Predictions of a model fitted to DFT for known or invented materials (not calculations):

- largely disordered Sc3Pt on amorphous HfO2: ML-r²SCAN (remark: a learned potential made the glass; this method failed a lab check) effective work function 3.4 eV
- NaSc₂Ta₇C₉ (P4/mmm, no. 123): ML-r²SCAN shear modulus 140 GPa
- CdBe₄Se₄S (Imm2, no. 44), iodine atom occupying a selenium lattice site: an ML model of the study of a defect (r²SCAN, against HSE06's band edges, with one trapped carrier's self-interaction removed) (remark: further charges may be stable) defect's formation energy in mid-gap, under the growth that favours it 1.4 eV
- Pnma Ca3AsN(110) on C2/c SnNb2O6(100): ML-r²SCAN+rVV10 (remark: this method failed a lab check) work of separation 1.5 J/m²
- Mg2SnSiP4 (P1): ML-r²SCAN+rVV10 mean lattice thermal conductivity with one isotope of each element at 300 K by the Boltzmann equation in r2SCAN 16 W/(m K)
- a-ZrO₂ with a Ti₃Y metal gate, with 2 O/nm² at the interface: ML-r²SCAN (remark: a learned potential made the glass; this method failed a lab check) effective work function 3.5 eV
- FrAmSe₄ (P4/nbm, no. 125): ML-r²SCAN+rVV10 formation energy -1.2 eV/atom
- C₆H₆CeNO₈S (P-1, no. 2): ML-r²SCAN+rVV10 hole mass 33 m_e